ML estimates for materials that may not exist

Be(OH)2 (space group P2_12_12_1); ML-r²SCAN (remark: without LO-TO splitting); highest phonon wavenumber at q = 0 (without LO–TO splitting): 3539 cm-1